Rough figures, taken from calculations and perturbed at random

approximate HSE06 run on 4H-SiC, complex of a Cl substitutional on C and a vanadium substitutional on Si finished: transition level below conduction band (+3/+2) = 2.84 eV
approximate HSE06 run on zinc-blende GaAs [F-43m], Ga substituting for As beside B replacing a Ga atom (remark: B_Ga–Ga_As can rearrange into a lower defect) finished: E_C − ε(0/-1) = 0.99 eV
approximate HSE06 run on monoclinic ZrO2 [P21/c], C substituting for O in the first coordination shell of substitutional Ga on the Zr site finished: distance of the +1/-3 level below the conduction band = 1.85 eV
approximate HSE06 run on wurtzite GaN, Ca on Ga's site next to Ca on Ga's site (remark: the host may rearrange around Ca_Ga–Ca_Ga(+1)) finished: E_C − ε(+1/-1) = 2.25 eV
approximate HSE06 run on β-Ga2O3, one Ti atom in place of a host Ga atom adjacent to substitutional C on the O site finished: energy of the +1/-1 transition below the conduction band bottom = 0.92 eV
approximate HSE06 run on sapphire (Al2O3), Zr on Al's site next to interstitial H finished: depth of the +2/0 level below the CBM = 4.25 eV